ML estimates for known or invented materials:

## Au2SiO3 (C2/c)
ML-HSE06 results
electronic permittivity: 4.41